film of Y3Si5 on AlN(10-10) | ML-r²SCAN | interfacial energy per unit area (γ_int) 1.46 J m-2
film of TaAl3 on 4H-SiC(0001) | ML-r²SCAN | interfacial energy per unit area (γ_int) 1.72 J m-2
YIn on ZnO(000-1) | ML-r²SCAN | interfacial energy per unit area (γ_int) -5.49 J m-2
TiCu on AlGaSb2(001) | ML-r²SCAN | interfacial energy per unit area (γ_int) 0.24 J m-2
CoSn2 on InGaP2(001) | ML-r²SCAN | interfacial energy per unit area (γ_int) 0.61 J m-2
film of ScSe on AlGaN2(000-1) | ML-r²SCAN | interfacial energy per unit area (γ_int) -0.27 J m-2
film of Be on β-Ga2O3(001) | ML-r²SCAN | interfacial energy per unit area (γ_int) -2.76 J m-2
film of TiB on AlGaN2(0001) | ML-r²SCAN | interfacial energy per unit area (γ_int) -0.33 J m-2
Zr3Ga2 on AlGaSb2(001) | ML-r²SCAN | interfacial energy per unit area (γ_int) 0.28 J m-2
ZrRu on Si(110), with segregated Pt | ML-r²SCAN | interfacial energy per unit area (γ_int) 0.05 J m-2
film of Zr5Si3 on BP(110) | ML-r²SCAN | interfacial energy per unit area (γ_int) 1.00 J m-2
film of TaNi2Ga on Si(001), with Sb segregation | ML-r²SCAN | interfacial energy per unit area (γ_int) 0.68 J m-2
LaOs2 on 3C-SiC(001) | ML-r²SCAN | interfacial energy per unit area (γ_int) 1.14 J m-2
film of ScB12 on InAlAs2(110) | ML-r²SCAN | interfacial energy per unit area (γ_int) 1.67 J m-2
film of Pd2As on Si(111) | ML-r²SCAN | interfacial energy per unit area (γ_int) -0.36 J m-2
film of ScB2 on 3C-SiC(110) | ML-r²SCAN | interfacial energy per unit area (γ_int) 2.53 J m-2